According to ML-r2SCAN, orthorhombic W3V2Li2O12 (space group Pbcn, #60) has an enthalpy of formation of -2.4 eV atom⁻¹.
According to ML-r2SCAN+rVV10, Ti2O5 (space group C2/m) has an enthalpy of formation of -2.8 eV atom⁻¹.
At the ML-r2SCAN level, orthorhombic SnMo5Ta6 (space group Immm, #71) shows an enthalpy of formation of -0.1 eV atom⁻¹.
According to ML-r2SCAN+U, hexagonal SnAg2CoO6 (space group P63/mcm, #193) has an enthalpy of formation of -0.8 eV atom⁻¹.